Q: What does ML-r2SCAN with HSE06's shift give for glassy S67Sb33 (remark: a learned potential made the glass; this method failed a lab check)?
A: The estimated Tauc gap is 1.80 eV.